Calculated results with some random noise added

Within approximate HSE06 hybrid DFT, the Sb_Si-C_Si complex in c-Si is found to have a (+/0) CTL above the VBM of 1.17 eV.